1. ordered NaPbBr1.5Cl1.5 (P21/c, #14): ML-r2SCAN+rVV10 static dielectric constant κ 15.6
2. CaCu(CO3)2 (R-3): ML-r2SCAN static dielectric constant κ 9.0
3. CaI2O6 (Pnma, #62): ML-r2SCANh static dielectric constant κ 9.6
4. PrB2O4Br (P-1): ML-r2SCAN static dielectric constant κ 9.1
5. TaOCl2 (P-1): ML-r2SCAN and r2SCAN+rVV10 static dielectric constant κ 11.8
6. potassium orthotungstate (C2/m, #12): ML-HSE06 static dielectric constant κ 6.43
7. Br10Na4ORu2 (Cc, #9): ML-r2SCAN and r2SCAN+rVV10 static dielectric constant κ 8.8
8. rubidium tetraperoxotantalate (I-42m, #121): ML-r2SCAN static dielectric constant κ 8.5
9. Sn3S5 (C2/m): ML-r2SCAN and r2SCAN+rVV10 static dielectric constant κ 23.4
10. gadolinium zirconium oxide Gd2ZrO5 (Pnma, #62): ML-r2SCAN+U, with HSE06's ε∞ static dielectric constant κ 17.7
11. AsISr2 (R-3m, #166): ML-r2SCAN and r2SCAN+rVV10 static dielectric constant κ 11.0
12. bismuth magnesium oxide Bi2Mg6O9 (Aem2, #39): ML-r2SCAN+U and HSE06 static dielectric constant κ 14.7
13. NiRe2O8 (P-3m1): ML-r2SCAN+U and HSE06 static dielectric constant κ 4.76
14. dysprosium gold sulfide DyAuS2 (Pnma, #62): ML-r2SCAN static dielectric constant κ 14.3
15. lanthanum gallium telluride La3GaTe6 (Cmc21, #36): ML-r2SCAN and r2SCAN+rVV10 static dielectric constant κ 14.6
16. Ge4Mg9O20Sr3 (Cm, #8): ML-r2SCAN static dielectric constant κ 12.8
17. rubidium strontium uranium sulfide RbSr2US5 (Immm, #71): ML-r2SCAN+rVV10 static dielectric constant κ 14.8
18. BeAl3Zn2Ag3O9 (P-1): ML-r2SCAN static dielectric constant κ 8.8
19. Cr6Cs2Ga3KO24 (P63/mmc, #194): ML-r2SCAN static dielectric constant κ 7.1
20. Zr2VPO9 (C2): ML-r2SCAN static dielectric constant κ 12.9
21. Li2NNpO2 (Cmc21, #36): ML-r2SCAN static dielectric constant κ 13.9
22. cupric sulfate (I-4, #82): ML-r2SCAN static dielectric constant κ 6.8
23. ScSnMoO6 (P42nm): ML-PBEsol+U static dielectric constant κ 32.8
24. Co7Ge6MgS20Zn (Pm, #6): ML-r2SCAN and r2SCAN+rVV10 static dielectric constant κ 12.2
25. O6Sb2Sn (C2/c, #15): ML-r2SCAN and HSE06 static dielectric constant κ 21.3
26. AgKNaPS4 (I-4, #82): ML-r2SCANh static dielectric constant κ 8.3
27. B16Cu15IrS32 (P-4, #81): ML-r2SCAN static dielectric constant κ 9.7
28. ordered Mg0.75Cd0.25Te (P-43m, #215): ML-r2SCAN and r2SCAN+rVV10 static dielectric constant κ 8.0
29. lithium lutetium titanium oxide LiLuTi2O6 (Pnma, #62): ML-r2SCAN static dielectric constant κ 46.9
30. Bi2InO18Sc5Sr4 (Cmc21, #36): ML-r2SCAN+U and HSE06 static dielectric constant κ 19.6
31. Ge2N2O (P21, #4): ML-r2SCAN static dielectric constant κ 7.3
32. CdGa12P12S (R3, #146): ML-r2SCANh static dielectric constant κ 10.9